Learned estimates of DFT results for materials that may not exist (not calculations).

Task: estimate the ML-r²SCAN+rVV10 with HSE06 band edges result for the ZrC(100)/ZrS3 monolayer junction (remark: this method failed a lab check).
Answer: electron barrier 0.02 eV

Q: What does ML-DFT (r2SCAN) give for InS2 in #205?
A: The electronic permittivity is 7.58.

Task: estimate the ML-r²SCAN+rVV10 with HSE06 band edges result for CaSe(100) on a HgF2(110) substrate.
Answer: valence offset (film less substrate) 2.34 eV

Q: What does ML-DFT (r2SCAN) give for a (100) slab of Y10Co9Hg6Ir24 in #11?
A: The work function is 4.21 eV.

Q: What does ML-DFT (r2SCAN) give for LaAg2Si2 in #139 (remark: without LO-TO splitting)?
A: The highest zone-center phonon frequency is 421 cm⁻¹.

Q: What does ML-r²SCAN with HSE06 band edges give for the NbIr3/4H-SiC(0001) contact (remark: this method failed a lab check)?
A: The electron barrier is 1.89 eV.

Task: estimate the ML model of the study of adsorption in HSE06+D4 (starting from r²SCAN's structures) result for a (103) slab of SrRuRhSi2 in #119.
Answer: adsorption energy of H by HSE06+D4 -0.84 eV

Q: What does ML-DFT (r2SCAN) give for a (113) slab of YAgIr2 in #129?
A: The surface energy is 1.55 J/m².

Task: estimate the ML-DFT (r2SCAN) result for Hf3Al3BO12 in P-1 (remark: without LO-TO splitting).
Answer: highest zone-center phonon frequency 979 cm⁻¹

Q: What does ML-r²SCAN+rVV10 give for KIrS2 in #164?
A: The bulk modulus is 80 GPa.

Q: What does ML-r²SCAN with HSE06 band edges give for Al on Be's site in Bi6BeO7(VO4)2 in I-4c2 (in the growth that favours it most) (remark: further charges may be stable)?
A: The formation energy with Fermi level in mid gap is -0.44 eV.

Q: What does ML-r²SCAN+rVV10 give for AgInSe2(101) deposited on AlGaN2(010) [wurtzite (10-10)] (remark: this method failed a lab check)?
A: The work of separation is 1.08 J/m².

Task: estimate the ML-HSE06+SOC result for the Ge/GeSn (Sn fraction 0.03125) heterojunction, strained to GaAs0.875P0.125 (110) (remark: this method failed a lab check).
Answer: electron barrier from the first layer into the second -0.07 eV

Task: estimate the ML-DFT (r2SCAN) result for a (201) slab of HoYGa in #62.
Answer: surface energy 1.20 J/m²

Task: estimate the ML-DFT (PBEsol) result for Ho6ZrCd2In7Ge3 in P4/mmm.
Answer: resistivity at 300 K 26.8 μΩ cm

Task: estimate the ML-r²SCAN+rVV10 result for Na2SnAs2S6 in #147.
Answer: mean electron effective mass 0.47 electron masses